Neural-network predictions for possibly hypothetical materials

At the ML-r2SCAN meta-GGA level, SrRu<sub>2</sub>AsP (C2/m, No. 12) shows a shear modulus of 48.7 GPa.
According to ML-r2SCAN meta-GGA, Sc<sub>3</sub>ZrC<sub>2</sub>S<sub>2</sub> (P3m1, No. 156) has a shear modulus of 105 GPa.